Rough figures, taken from calculations and perturbed at random

[approximate r²SCAN] rutile SnO₂, interstitial Na diffusion, charge state +1: ΔEm ([0 0 1] direction) = 0 eV
[approximate r²SCAN] tetragonal ZrO₂, interstitial Cu diffusion, charge state +1 (remark: r2SCAN's barrier changed by -1.79 eV from the smaller supercell to the larger, so it may not be converged in the cell's size; With this defect the whole of the smaller supercell can distort from the tetragonal structure, and fall in r2SCAN by 0.7 eV; The lowest form's or the saddle's largest moves, in the smaller cell and then in HSE06, add up to over 0.8 Å, so HSE06's value is less sure): E_mig for 3D diffusion = 1.67 eV
[approximate r²SCAN] 3C-SiC, interstitial Mo diffusion, charge state +1, unpaired electrons: 1: E_mig for 3D diffusion = 1.77 eV
[approximate r²SCAN] wurtzite GaN, interstitial Sn diffusion, charge state +2: energy barrier for migration within the (0 0 1) plane = 1.2 eV